Formula; Space group; Case; Functional; Remark; Result
glassy Ge35Sb7Se58; -; -; an ML model of a learned potential; -; mass per unit volume 4.57 g cm⁻³
Pd5SbSe; P4/mmm; -; ML-r²SCAN; without LO-TO splitting; highest optical phonon frequency at Γ 208 cm^-1
melt-quenched amorphous Co45Nb30Ta25; -; -; ML-r²SCAN; "a learned potential made the glass; the modulus is about 15% above a fully relaxed glass's"; elastic modulus (E) 143 GPa
Ag5MgAl6 (001); P2/m; -; ML-r²SCAN; -; surface formation energy 0.81 J m⁻²
Al2Cr2GaF12; P1; -; ML-r2SCAN+U; -; mh* 25.6 m_0
Zr2Ti7VC8; I4/m; -; ML-r²SCAN; -; bulk modulus K 210 GPa
CsCuFe2Se3S; Imm2; -; ML-r2SCAN+rVV10; -; electron effective mass 5.3 m_0
GeAs2S6; P42/nmc; calculated at 300 K; ML-r2SCAN+rVV10; -; lattice contribution to thermal conductivity in the isotopically pure limit 2.38 W/m-K
Ba2MgCu3Ga4; P-4m2; -; ML-r2SCAN+rVV10; -; bare plasma frequency ωpl 4.40 eV
Si3Ge(112) [diamond structure (110)]/MgTe(10-10) interface; -; -; ML-r2SCAN+rVV10; this method failed a lab check; W_sep 0.86 J m⁻²
Rh2Ge contact to c-BN(001); -; -; ML-r2SCAN with HSE06 band edges; this method failed a lab check; n-type Schottky barrier height 3.58 eV
amorphous S36Ta14Se50; -; -; ML-r2SCAN+rVV10; a learned potential made the glass; energy of formation -0.29 eV/atom
glassy (WO3)0.5(HfO2)0.27(PbO)0.23; -; -; ML-r2SCAN+rVV10; a learned potential made the glass; elastic modulus (E) 44.2 GPa
RbTlCa2Te3; C2221; -; ML-HSE06; -; predicted band gap Eg 2.31 eV
NiAu2ZrO4; P-1; -; ML-HSE06; -; predicted band gap Eg 1.93 eV
CaSO4; Cmce; -; ML-DD-r2SCANH with spin-orbit coupling; -; predicted band gap Eg 10.41 eV
glassy Si0.42Al0.24Ta0.19Y0.15O0.76N0.76; -; -; ML-r2SCAN+rVV10; a learned potential made the glass; density (d) 4.83 g cm⁻³
In0.1875Al0.6875Ga0.125P/GaAs0.5P0.5 on AlAs0.4375P0.5625(001); -; -; ML-HSE06 + SOC; this method failed a lab check; valence band offset (In0.1875Al0.6875Ga0.125P relative to GaAs0.5P0.5) -0.66 eV
Rb2MnCl5; I4mm; -; ML-r2SCAN+U+rVV10; -; electron effective mass 3.3 m_0
La2Sc3Ga4AgHg12 (10-1); Cm; -; ML-r²SCAN; -; surface formation energy 0.75 J m⁻²
monolayer PdS2 on AuAl2(111); -; -; ML-r2SCAN+rVV10 with HSE06 band edges; this method failed a lab check; n-type Schottky barrier height 0.65 eV
In6Sc3Ga2; P-1; -; ML-r²SCAN; -; bare plasma frequency ωpl 3.69 eV
glassy (TiO2)0.646(Y2O3)0.22(GeO2)0.134; -; -; ML-r2SCAN+rVV10; a learned potential made the glass; density (d) 4.52 g cm⁻³
Yb on diamond(110); -; -; ML-r²SCAN; -; interfacial energy 3.35 J m⁻²
Sc6Al6InN13; P-3m1; Ge_N center; ML-r2SCAN with HSE06 band edges; further charges may be stable; charge-state transition level (1-/0) referenced to the VBM 1.58 eV
Cr; Im-3m; dilute Mn solute; ML-r²SCAN; -; solution energy referenced to the solute's elemental chemical potential 0.26 eV
NdCS; Pnma; Vac_S center; ML-HSE06; "further charges may be stable; 4f levels left out"; charge-state transition level (0/1+) referenced to the VBM 2.31 eV
CuInTiSe3 (113); P21/m; -; ML-r2SCAN+rVV10; -; WF 4.78 eV
V2AlC(0001)/monoclinic HfZrO4(001) [ferroelectric hafnia (100)] interface; -; -; ML-r2SCAN+rVV10 with HSE06 band edges; this method failed a lab check; n-type Schottky barrier height 1.26 eV
NbY2MoN4; P2/m; -; ML-r²SCAN; -; ΔEf -1.37 eV/atom
Hf9Ti2CuMo3; I4/mmm; -; ML-r²SCAN; -; bare plasma frequency ωpl 2.94 eV
La2YGa3O9; P3c1; temperature: 300; ML-r²SCAN; -; r2SCAN-BTE orientationally averaged lattice thermal conductivity at 300 K in the isotopically pure limit 2.71 W/m-K